Machine-learning estimates, not calculations

- bixbyite indium sesquioxide (Ia-3), defect pair of a Be-for-In substitution and a Sn-for-In substitution: ML-HSE06 hybrid DFT binding energy (positive if they attract) (Be_In(0) + Sn_In(+1) → Be_In–Sn_In(+1)) 0.15 eV
- 4H-silicon carbide, defect pair of a Cl-for-C substitution and a N interstitial defect: ML-predicted HSE06 hybrid DFT binding energy (positive if they attract) (Cl_C(+2) + N_i(0) → Cl_C–N_i(+2)) 2 eV
- B3 aluminum arsenide, defect pair of a Mg-for-Al substitution and the As self-interstitial: ML-HSE06 hybrid DFT binding energy (positive if they attract) (Mg_Al(-1) + As_i(0) → Mg_Al–As_i(-1)) 0.3 eV
- wurtzite gallium(III) nitride, defect pair of a Ge-for-Ga substitution and a Mn-for-Ga substitution: ML-estimated HSE06 hybrid DFT binding energy (positive if they attract) (Fermi level at the valence band's top) -0.79 eV
- alpha-quartz germanium oxide (P3$_{1}$21), defect pair of a Hf-for-Ge substitution and a Sb-for-Ge substitution: ML-estimated HSE06 hybrid DFT binding energy (positive if they attract) (between neutral defects) 0.18 eV
- monoclinic hafnium dioxide (P2$_{1}$/c), defect pair of a Cu interstitial defect and the O self-interstitial: ML-estimated HSE06 hybrid DFT binding energy (positive if they attract) (between neutral defects) 3.91 eV
- quartz (silicon dioxide) (P3$_{2}$21), defect pair of a Cr interstitial defect and a F interstitial defect: surrogate HSE06 hybrid DFT binding energy (positive if they attract) (Fermi level at the conduction band's bottom) -0.01 eV
- β-gallia, defect pair of a Lu-for-Ga substitution and a Cl interstitial defect: surrogate HSE06 hybrid DFT binding energy (positive if they attract) (Lu_Ga(0) + Cl_i(+1) → Lu_Ga–Cl_i(+1)) 0.3 eV
- α-germanium, defect pair of a Li interstitial defect and an O interstitial defect: surrogate HSE06 hybrid DFT binding energy (positive if they attract) (Fermi level at mid-gap) 0.38 eV
- zinc-blende gallium(III) phosphide (F-43m), defect pair of a Be-for-Ga substitution and a Nb-for-Ga substitution: ML-estimated HSE06 hybrid DFT binding energy (positive if they attract) (Be_Ga(-1) + Nb_Ga(+2) → Be_Ga–Nb_Ga(+1)) 0.64 eV
- 2H-molybdenum(IV) sulfide, defect pair of a Si-for-S substitution and a missing Mo atom: surrogate HSE06 hybrid DFT binding energy (positive if they attract) (Si_S(0) + v_Mo(-1) → Si_S–v_Mo(-1)) 2.36 eV
- c-boron arsenide, defect pair of a Si-for-B substitution and a F interstitial defect: ML-HSE06 hybrid DFT binding energy (positive if they attract) (Si_B(+1) + F_i(-1) → Si_B–F_i(0)) 0.71 eV
- zinc-blende CdTe (F-43m), B on Cd's site next to Ga on Cd's site: ML-HSE06 hybrid DFT binding energy (positive if they attract) (Fermi level at the conduction band's bottom) -0.18 eV
- diamond cubic silicon, defect pair of an Al substitutional and a N interstitial defect: ML-estimated HSE06 hybrid DFT binding energy (positive if they attract) (Fermi level at the valence band's top) 1.15 eV
- alpha-aluminium oxide, defect pair of a Si-for-O substitution and a Sn-for-Al substitution: surrogate HSE06 hybrid DFT binding energy (positive if they attract) (Si_O(-2) + Sn_Al(+1) → Si_O–Sn_Al(-1)) 2.75 eV
- periclase (magnesia), defect pair of an I-for-O substitution and a N-for-O substitution: estimated HSE06 hybrid DFT binding energy (positive if they attract) (Fermi level at the conduction band's bottom) 0.12 eV
- HfZrO4 (Pc), B on Hf's site next to La on Hf's site, an ordered alloy: ML-HSE06 hybrid DFT binding energy (positive if they attract) (B_Hf(+1) + La_Hf(0) → B_Hf–La_Hf(+1)) 1.6 eV
- monoclinic zirconium oxide (P2$_{1}$/c), defect pair of a Fe-for-Zr substitution and a Sr-for-Zr substitution: ML-predicted HSE06 hybrid DFT binding energy (positive if they attract) (Fe_Zr(-1) + Sr_Zr(-2) → Fe_Zr–Sr_Zr(-3)) -0.1 eV
- rhombohedral lanthanum aluminum oxide (R-3c), defect pair of a Ta-for-La substitution and an Y-for-La substitution: estimated HSE06 hybrid DFT binding energy (positive if they attract) (Fermi level at the conduction band's bottom) 0.11 eV
- sinoite (disilicon dinitride oxide), defect pair of a Ba-for-Si substitution and a Fe interstitial defect: ML-estimated HSE06 hybrid DFT binding energy (positive if they attract) (Ba_Si(-2) + Fe_i(0) → Ba_Si–Fe_i(-2)) 0.61 eV
- BN (F-43m), F on N's site next to interstitial Fe: surrogate HSE06 hybrid DFT binding energy (positive if they attract) (between neutral defects) 2.03 eV
- zinc-blende ZnSe (F-43m), defect pair of a Cl-for-Se substitution and a Ta-for-Zn substitution: ML-predicted HSE06 hybrid DFT binding energy (positive if they attract) (Cl_Se(+1) + Ta_Zn(-1) → Cl_Se–Ta_Zn(0)) 0.82 eV
- zinc-blende InP (F-43m), Ba on In's site next to interstitial Co: surrogate HSE06 hybrid DFT binding energy (positive if they attract) (Ba_In(-1) + Co_i(+1) → Ba_In–Co_i(0)) 0.53 eV
- β-silicon nitride, defect pair of antisite Si on the N sublattice and a vanadium interstitial defect: ML-predicted HSE06 hybrid DFT binding energy (positive if they attract) (Si_N(+2) + vanadium_i(+2) → Si_N–vanadium_i(+4)) -0.35 eV